A fitted model's guesses for known or invented materials (not calculations).

When Hf5CrGa8Rh (space group #148) is calculated with ML-DFT-r2SCAN, the lead of parallel spins over the best other order is -28 meV per magnetic atom. We ran ML-DFT-r2SCAN on CoRhIr2 (space group #119) and found that its lead of parallel spins over the best other order is 2 meV per magnetic atom. When Ba5Cr6O18 (space group Pmmm) is calculated with ML-DFT-r2SCAN, the lead of parallel spins over the best other order is -43 meV per magnetic atom. We ran ML-DFT-r2SCAN on GaMn3Cu5Ge3 (space group #99) and found that its lead of parallel spins over the best other order is -13 meV per magnetic atom. We ran ML-DFT-r2SCAN on LaCo (space group #166) and found that its lead of parallel spins over the best other order is -1 meV per magnetic atom. We ran ML-DFT-r2SCAN on LaCeO2 (space group R-3m) and found that its lead of parallel spins over the best other order is -6 meV per magnetic atom. We ran ML-DFT-r2SCAN on Ni7As (space group #229) and found that its lead of parallel spins over the best other order is 20 meV per magnetic atom. We ran ML-r2SCAN+U on Sr2ReFeO5 (space group #62) and found that its lead of parallel spins over the best other order is -147 meV per magnetic atom.